Estimates, from a fitted model

Columns: ML-estimated Young modulus [GPa]; ML-estimated formation enthalpy [eV atom⁻¹]; ML-estimated thermal conductivity k [W/(m K)]; ML-estimated melting temperature T_m [kelvin]; ML-estimated bulk modulus B [GPa]
Zr2B = 190, -0.56, 27.6, 2115, 133
Li0.2Ti0.8C0.91 = 344, -0.76, 31.2, 2521, 206
Y2Zr2O7 (Fd-3m) = 232, -3.8, 2.18, 2528, 167
SnSiIr = 120, -0.41, 35.5, 1548, 164
Cr2CN (P63/mmc) = 431, -0.39, 22.2, 2042, 284
Cu2Ga0.2Ge0.8Se3 (Imm2) = 58, -0.33, 1.66, 1005, 52
GaPH12Au3 (P21/m) = 21.1, 0.10, 1.65, 371, 17.8